Predictions of a model fitted to DFT for known or invented materials (not calculations).

[ML-HSE06+SOC] In0.375Ga0.625As/Al0.4375Ga0.5625As0.5Sb0.5 on In0.375Al0.625As(001) (remark: this method failed a lab check): valence band offset ΔEv (positive if lower in the second layer) = -0.24 eV
[ML-HSE06+SOC] Si0.8125Ge0.125Sn0.0625/Si0.90625Sn0.09375 on Ge(001) (remark: this method failed a lab check): valence band offset ΔEv (positive if lower in the second layer) = 0.02 eV
[ML-HSE06+SOC] AlAs0.3125Sb0.6875/AlSb on GaSb(001) (remark: this method failed a lab check): valence band offset ΔEv (positive if lower in the second layer) = -0.11 eV
[ML-HSE06+SOC] In0.1875Ga0.8125As0.5625P0.4375/InAs1−xPx (x = 0.875) heterojunction on InP(001) (remark: this method failed a lab check): valence band offset ΔEv (positive if lower in the second layer) = 0.37 eV
[ML-HSE06+SOC] AlxIn1−xAs (x = 0.8125)/AlxGa1−xAs (x = 0.875) heterojunction on GaAs(001) (remark: this method failed a lab check): valence band offset ΔEv (positive if lower in the second layer) = 0.12 eV
[ML-HSE06+SOC] In0.6875Al0.3125As/GaAs0.875Sb0.125 on CdS(001) (remark: this method failed a lab check): valence band offset ΔEv (positive if lower in the second layer) = -0.35 eV
[ML-HSE06+SOC] AlxGa1−xSb (x = 0.625)/AlxGa1−xSb (x = 0.1875) heterojunction on InAs(001) (remark: this method failed a lab check): valence band offset ΔEv (positive if lower in the second layer) = -0.19 eV
[ML-HSE06+SOC] In0.3125Ga0.6875P/Ge on In0.375Al0.625As(001) (remark: this method failed a lab check): valence band offset ΔEv (positive if lower in the second layer) = -0.84 eV
[ML-HSE06+SOC] In0.75Ga0.25As0.8125Sb0.1875/AlAs0.6875N0.3125 on InAs(001) (remark: this method failed a lab check): valence band offset ΔEv (positive if lower in the second layer) = 0.42 eV
[ML-HSE06+SOC] InxGa1−xP (x = 0.3125)/Si1−xGex (x = 0.28125) heterojunction on AlAs0.875P0.125(001) (remark: this method failed a lab check): valence band offset ΔEv (positive if lower in the second layer) = -0.43 eV
[ML-HSE06+SOC] InxGa1−xAs (x = 0.625)/germanium heterojunction on GaAs(001) (remark: this method failed a lab check): valence band offset ΔEv (positive if lower in the second layer) = -0.31 eV
[ML-HSE06+SOC] InxGa1−xN (x = 0.1875)/AlxGa1−xN (x = 0.875) heterojunction on AlN(0001) (remark: this method failed a lab check): valence band offset ΔEv (positive if lower in the second layer) = 1.10 eV
[ML-HSE06+SOC] InxAl1−xP (x = 0.625)/zinc selenide heterojunction on InP(001) (remark: this method failed a lab check): valence band offset ΔEv (positive if lower in the second layer) = 0.18 eV
[ML-HSE06+SOC] In0.75Al0.25As0.875Sb0.125/indium phosphide heterojunction on AlAs0.5Sb0.5(001) (remark: this method failed a lab check): valence band offset ΔEv (positive if lower in the second layer) = 0.55 eV
[ML-HSE06+SOC] In0.4375Al0.5625As0.8125P0.1875/InxAl1−xP (x = 0.5) heterojunction on InAs(001) (remark: this method failed a lab check): valence band offset ΔEv (positive if lower in the second layer) = 0.18 eV
[ML-HSE06+SOC] GaAs1−xSbx (x = 0.9375)/Al0.875Ga0.125As0.75Sb0.25 heterojunction on GaSb(110) (remark: this method failed a lab check): valence band offset ΔEv (positive if lower in the second layer) = 0.59 eV
[ML-HSE06+SOC] Mg0.375Zn0.625O/In0.125Al0.75Ga0.125N on GaN(10−10) (remark: this method failed a lab check): valence band offset ΔEv (positive if lower in the second layer) = 0.07 eV
[ML-HSE06+SOC] In0.125Al0.875As/Al0.625Ga0.375As on AlP(001) (remark: this method failed a lab check): valence band offset ΔEv (positive if lower in the second layer) = -0.09 eV
[ML-HSE06+SOC] aluminum antimonide/GaP1−xSbx (x = 0.875) heterojunction on InAs(001) (remark: this method failed a lab check): valence band offset ΔEv (positive if lower in the second layer) = -0.39 eV
[ML-HSE06+SOC] Al0.6875Ga0.3125As0.6875P0.3125/In0.5Al0.125Ga0.375P heterojunction on GaAs(001) (remark: this method failed a lab check): valence band offset ΔEv (positive if lower in the second layer) = 0.07 eV
[ML-HSE06+SOC] AlAs0.3125P0.6875/ZnS0.375Se0.625 on GaAs(001) (remark: this method failed a lab check): valence band offset ΔEv (positive if lower in the second layer) = 0.36 eV
[ML-HSE06+SOC] In0.0625Al0.9375As0.3125P0.6875/AlxGa1−xP (x = 0.125) heterojunction on GaP(110) (remark: this method failed a lab check): valence band offset ΔEv (positive if lower in the second layer) = -0.12 eV
[ML-HSE06+SOC] GaAs0.6875P0.25Sb0.0625/AlAs1−xPx (x = 0.125) heterojunction on GaAs(110) (remark: this method failed a lab check): valence band offset ΔEv (positive if lower in the second layer) = 0.65 eV
[ML-HSE06+SOC] AlAs/Hg0.3125Zn0.6875S on GaP(110) (remark: this method failed a lab check): valence band offset ΔEv (positive if lower in the second layer) = 0.89 eV
[ML-HSE06+SOC] InxGa1−xSb (x = 0.4375)/In0.5625Ga0.4375As0.25Sb0.75 heterojunction on InP(110) (remark: this method failed a lab check): valence band offset ΔEv (positive if lower in the second layer) = 0.17 eV
[ML-HSE06+SOC] gallium antimonide/Hg0.25Cd0.625Mg0.125Se0.625Te0.375 heterojunction on GaSb(001) (remark: this method failed a lab check): valence band offset ΔEv (positive if lower in the second layer) = 0.85 eV
[ML-HSE06+SOC] GaAs1−xSbx (x = 0.125)/Al0.3125Ga0.6875As0.3125P0.6875 heterojunction on Ge(110) (remark: this method failed a lab check): valence band offset ΔEv (positive if lower in the second layer) = 0.62 eV
[ML-HSE06+SOC] InxAl1−xN (x = 0.25)/AlxGa1−xN (x = 0.4375) heterojunction on AlN(0001) (remark: this method failed a lab check): valence band offset ΔEv (positive if lower in the second layer) = 0.22 eV
[ML-HSE06+SOC] cadmium telluride/HgxCd1−xTe (x = 0.625) heterojunction on Cd0.4375Mg0.5625Te(001) (remark: this method failed a lab check): valence band offset ΔEv (positive if lower in the second layer) = -0.31 eV
[ML-HSE06+SOC] GaAs1−xPx (x = 0.5625)/aluminum phosphide heterojunction on GaAs(110) (remark: this method failed a lab check): valence band offset ΔEv (positive if lower in the second layer) = 0.75 eV
[ML-HSE06+SOC] GaAs1−xSbx (x = 0.9375)/Al0.75Ga0.25As0.8125Sb0.1875 heterojunction on InP(001) (remark: this method failed a lab check): valence band offset ΔEv (positive if lower in the second layer) = 0.93 eV
[ML-HSE06+SOC] Hg0.25Cd0.75Se/AlSb on GaSb(001) (remark: this method failed a lab check): valence band offset ΔEv (positive if lower in the second layer) = -0.91 eV